ML-HSE06 + spin-orbit coupling gives the aluminum arsenide/MgS$_{1-x}$Se$_x$ (x = 0.1875) heterojunction, coherently strained to (110)-oriented GaAs (remark: this method failed a lab check) an electron barrier from AlAs into MgS$_{0.8125}$Se$_{0.1875}$ of 0.2 eV.